Estimates, from a fitted model

# ML-estimated characteristic Debye temperature [kelvin]; ML-estimated formation energy [eV per atom]; ML-estimated melting temperature [kelvin]; ML-estimated highest zone-centre phonon frequency [cm⁻¹]
Au0.14Ni0.86 intermetallic: 371 -0.02 1600 286
Sr0.576Ti0.384V0.21Cr1.83 intermetallic: 311 0.12 1300 340
Pd1.0125Mn0.975Te0.9517Be0.0607 (#216): 174 -0.50 1200 258
chromium lithium selenide CrLiSe2: 286 -1.02 1300 311
DySiAl: 410 -0.65 1800 381
SiB2Pd2C: 399 -0.17 1500 1160
Ti3Rh intermetallic (#223): 255 -0.50 1700 299
Pb1.68Bi0.32Pd intermetallic: 154 -0.27 780 148
Na0.75K0.25F: 433 -2.97 1100 283
YAu0.9Pd0.1Cu4 intermetallic (#216): 282 -0.32 1400 282
EuSn4 intermetallic: 181 -0.45 880 150
tungsten antimonide W3Sb7: 269 0.06 1500 231
ZrP1.7S0.3: 475 -1.22 1800 427
F0.02FeLaO0.98P: 362 -2.13 1800 512
Zr5Ge2.8Ru0.2: 354 -0.88 2400 282
SrRu2 intermetallic: 217 0.11 1500 257